formula  space group  method  estimated band-gap energy [eV]
monoclinic cadmium tantalum oxide Cd$_{3}$TaO$_{6}$  P2$_{1}$/c, no. 14  ML-HSE06 hybrid DFT  0.06
trigonal tin iron tantalum oxide Sn$_{3}$FeTa$_{2}$O$_{9}$  P$\bar{3}$m1, no. 164  ML-HSE06 hybrid DFT  2.09